## NbSnBaRbO<sub>6</sub> (space group F-43m)
ML-r²SCAN results
electronic permittivity by r2SCAN: 4.58